Estimates for ideal, clean interfaces

When LaRh(111) (Cmcm) on top of Ni(100) (Fm3̄m) is calculated with estimated r2SCAN+rVV10, the interfacial work of separation is 3.25 J/m2.

We ran estimated r2SCAN+rVV10 on TiAlN₂(110) (P4/mmm) [rock salt (100)] on top of CsF(100) (Fm3̄m) (remark: this method failed a lab check: work of separation) and found that its interfacial work of separation is 0.89 J/m2.

When Ti₂InN(0001) (P6₃/mmc) on top of NiSb(101̄1) (P6₃/mmc) is calculated with estimated r2SCAN+rVV10, the interfacial work of separation is 3.68 J/m2.

We ran estimated r2SCAN+rVV10 on P63/mmc Tb(0001) on I-42m V3S(110) and found that its interfacial work of separation is 2.98 J/m2.

We ran estimated r2SCAN+rVV10 on VB(111) (Cmcm) on top of Fe(110) (Im3̄m) and found that its interfacial work of separation is 5.19 J/m2.

We ran estimated r2SCAN+rVV10 on P63/mmc RhTe(10-10) on Pbam Ru5Si3(110) and found that its interfacial work of separation is 2.62 J/m2.

We ran estimated r2SCAN+rVV10 on P63/mmc Ta2AlC(0001) on P6/mmm FeSn(0001) and found that its interfacial work of separation is 4.78 J/m2.

When CoAsS(010) (Pca2₁) on top of Al₂O₃(100) (C2/m) is calculated with estimated r2SCAN+rVV10, the interfacial work of separation is 0.43 J/m2.